Machine-learning estimates, not calculations

monoclinic ZrO2 (P21/c), substitutional Be on the Zr site in the first coordination shell of interstitial Cl
functional: estimated HSE06
neutral-state association energy: 2.99 eV

C (Fd-3m), V_C vacancy paired with a Li_i interstitial
functional: ML-estimated HSE06
complex binding energy with E_F at the valence band's top: 2.31 eV